Output of a DFT surrogate for materials that may not exist (not first-principles results).

At the ML-r2SCAN+rVV10 level, the Cu2WS4 bilayer (remark: this method failed a lab check) shows an interfacial work of separation of 0.27 J/m^2. According to ML-r2SCAN+rVV10, Zn2AsI [Pna2_1, no. 33] has an E_f of -0.4 eV atom⁻¹. At the ML model of the study of adsorption in HSE06 (starting from r2SCAN's structures) level, VAs2O7(010) [Fdd2, no. 43] shows a HSE06 adsorption energy of H2O of -1.1 eV. According to ML-r2SCAN+rVV10, a-Zr0.38Hf0.37Al0.25Ox (remark: a learned potential made the glass) has a Young's modulus of elasticity of 146 GPa. According to ML-r2SCAN+rVV10, cubic LaRu2(100)/hexagonal WSe2(0001) (remark: this method failed a lab check) has a separation work of 1.1 J/m^2. According to ML-r2SCAN meta-GGA, BaRaTeO5(010) [P2_12_12_1, no. 19] has an ionisation energy of 4.9 eV. At the ML-r2SCAN meta-GGA level, Zr2IrPtAuHg [Amm2, no. 38] shows an E_f of -0.8 eV atom⁻¹. At the ML model of a learned potential level, amorphous Si72Al20Ta8 oxide shows a ρ of 2.7 g/cm^3. At the ML model of a dielectric-dependent hybrid + SOC level, the La0.5Bi0.5ScO3–KTaO3 heterointerface, strained to YInO3 (001) (remark: this method failed a lab check) shows an E_c(KTaO3) - E_c(La0.5Bi0.5ScO3) of -1.0 eV. According to ML-HSE06 hybrid DFT, Mg4MnSe5 [P4_32_12, no. 96] has a high-frequency dielectric constant of 4.8. At the ML-r2SCAN with HSE06 band edges level, Zr2Cu/4H-SiC(0001) (remark: this method failed a lab check) shows an electron Schottky barrier of 1.2 eV. At the ML-HSE06 hybrid DFT level, Ca3Ga2Ge3O12(010) [P-1, no. 2] (from the bulk band edges) shows an ionisation energy of 8.1 eV.